AgCaSb (F-43m)
functional: ML-r²SCAN+rVV10 and r²SCAN
maximum e31,f of a clamped film: 0.170 C/m²

BiNb2 (Cmcm)
functional: ML-DFT (r2SCAN)
DOS(EF): 0.64 per eV per atom